Estimates, from a fitted model

# ML-estimated Debye temperature θ_D [K]; ML-estimated thermal conductivity λ [W/(m K)]
TaMgTe5, 170 5.7
Ti₂CSe, 620 21.2
SmInP2, 310 4.86
Bi₂Co₂.₈Mn₀.₇S₂, 230 1.51
Tb₃H₆C₃S₃O₁₄, 350 1.59
Ti3Al0.41Ga0.59 [P63/mmc], 460 7.1
Cr₆Ru₆C, 460 4.52
Fe0.97Ga0.03 [Im-3m], 460 55